Neural-network predictions for real and hypothetical materials (not first-principles results)

amorphous Sn71Ga15Ta14 oxide was studied in ML-DFT-r2SCAN (remark: a learned potential made the glass), where its static relative permittivity εr equals 14.8.

Within ML-DFT-r2SCAN, Y5Si2Se2 (Cmce) is found to have a ΔEf of -1.31 eV atom⁻¹.